Machine-learning estimates, not calculations

Task: estimate the surrogate r2SCAN+rVV10 result for Ta4AlC3 (0001) on a Hf5Ge3 (10-11) substrate.
Answer: work of separation W_sep 3.76 J/m²

Q: What does surrogate r2SCAN+rVV10 give for TiW (100) [bcc (100)] on a Bi2OS2 (001) substrate (remark: this method failed a lab check: work of separation)?
A: The work of separation W_sep is 3.17 J/m².

Task: estimate the surrogate r2SCAN+rVV10 result for ZrTe (10-10) on a ZnO (11-20) substrate (remark: this method failed a lab check: work of separation).
Answer: work of separation W_sep 0.78 J/m²

Task: estimate the surrogate r2SCAN+rVV10 result for Cu3Au (100) on a ZnGeP2 (110) substrate (remark: this method failed a lab check: work of separation).
Answer: work of separation W_sep 2.21 J/m²

Q: What does surrogate r2SCAN+rVV10 give for Nb4N5 (100) on a TiSi2 (010) [Fddd] substrate?
A: The work of separation W_sep is 2.29 J/m².

Q: What does surrogate r2SCAN+rVV10 give for Nb5Te4 (110) on a BaAgP (10-12) substrate (remark: this method failed a lab check: work of separation)?
A: The work of separation W_sep is 0.75 J/m².

Task: estimate the surrogate r2SCAN+rVV10 result for Mg (0001) on an YFeO3 (110) substrate (remark: this method failed a lab check: work of separation).
Answer: work of separation W_sep 1.84 J/m²

Q: What does surrogate r2SCAN+rVV10 give for Cmcm CrB(010) on R-3m ScAlCO(10-11) (remark: this method failed a lab check: work of separation)?
A: The work of separation W_sep is 2.76 J/m².

Task: estimate the surrogate r2SCAN+rVV10 result for a Ga (010) coating on TiSi2 (111) (C54 type) (remark: this method has passed no lab check, and failed one on pairs that react).
Answer: work of separation W_sep 1.63 J/m²

Task: estimate the surrogate r2SCAN+rVV10 result for SrAg5 (0001) on a Na (110) substrate.
Answer: work of separation W_sep 1.15 J/m²

Task: estimate the surrogate r2SCAN+rVV10 result for P63/mmc Ti2AlC(0001) on Fd-3m YIr2(110).
Answer: work of separation W_sep 4.87 J/m²

Q: What does surrogate r2SCAN+rVV10 give for ZrGe (001) on a Pb (111) substrate?
A: The work of separation W_sep is 1.42 J/m².

Q: What does surrogate r2SCAN+rVV10 give for Ni2In3 (0001) on an AlSb (111)A substrate (remark: this method failed a lab check: work of separation)?
A: The work of separation W_sep is 1.44 J/m².

Q: What does surrogate r2SCAN+rVV10 give for P63/mmc Zr(0001) on P63mc BeO(0001)B (remark: this method failed a lab check: work of separation)?
A: The work of separation W_sep is 1.64 J/m².

Q: What does surrogate r2SCAN+rVV10 give for NiAl(110) on PtCoO2(01−12) (delafossite structure) (remark: this method has passed no lab check, and failed one on pairs that react)?
A: The work of separation W_sep is 2.55 J/m².

Task: estimate the surrogate r2SCAN+rVV10 result for Cmc21 K2Se3(110) on Ibam Ba2ZnAs2(110).
Answer: work of separation W_sep 0.86 J/m²

Q: What does surrogate r2SCAN+rVV10 give for Cu6Sn5 (001) on a TmMg (100) substrate?
A: The work of separation W_sep is 2.82 J/m².

Q: What does surrogate r2SCAN+rVV10 give for Pm-3m SrTl(110) on Fm-3m CsF(100) (remark: this method failed a lab check: work of separation)?
A: The work of separation W_sep is 0.45 J/m².

Task: estimate the surrogate r2SCAN+rVV10 result for Mo2C (101) on a Cs2HgO2 (110) substrate (remark: this method failed a lab check: work of separation).
Answer: work of separation W_sep 1.39 J/m²

Q: What does surrogate r2SCAN+rVV10 give for Sr3P2O8 (0001) on a CaMg2N2 (0001) substrate?
A: The work of separation W_sep is 0.58 J/m².

Task: estimate the surrogate r2SCAN+rVV10 result for I4/mmm NbPd3(001) on C2/c Ta2O5(110) (remark: this method failed a lab check: work of separation).
Answer: work of separation W_sep 1.93 J/m²

Task: estimate the surrogate r2SCAN+rVV10 result for CdGeAs2 (110) on a Li3NbO4 (110) substrate.
Answer: work of separation W_sep 0.61 J/m²

Q: What does surrogate r2SCAN+rVV10 give for Zr3AlN (021) on a HoTe (100) substrate?
A: The work of separation W_sep is 1.84 J/m².

Task: estimate the surrogate r2SCAN+rVV10 result for Cu2ZnGeS4 (001) on a CaTiO3 (010) substrate.
Answer: work of separation W_sep 0.96 J/m²

Task: estimate the surrogate r2SCAN+rVV10 result for RbDyS2 (0001) on a GaAs (111)A substrate.
Answer: work of separation W_sep 0.3 J/m²

Task: estimate the surrogate r2SCAN+rVV10 result for Pnma NdBO3(100) on F-43m BeSe(100).
Answer: work of separation W_sep 1.19 J/m²

Task: estimate the surrogate r2SCAN+rVV10 result for Imma BaAg2(112) on P4/mmm FePt(001).
Answer: work of separation W_sep 2.16 J/m²

Q: What does surrogate r2SCAN+rVV10 give for VB (010) on a CoSi2 (110) substrate?
A: The work of separation W_sep is 4.56 J/m².

Task: estimate the surrogate r2SCAN+rVV10 result for Nb3Ge (111) on a hexagonal C (0001) substrate.
Answer: work of separation W_sep 1 J/m²

Q: What does surrogate r2SCAN+rVV10 give for CoSi2 (110) on a NaO (10-10) substrate (remark: this method failed a lab check: work of separation)?
A: The work of separation W_sep is 2.55 J/m².

Q: What does surrogate r2SCAN+rVV10 give for Tl (10-11) on an YbHg (110) substrate?
A: The work of separation W_sep is 1.35 J/m².

Task: estimate the surrogate r2SCAN+rVV10 result for PtCoO2 (01-12) on a Ba2ZrO4 (001) substrate (remark: this method failed a lab check: work of separation).
Answer: work of separation W_sep 0.84 J/m²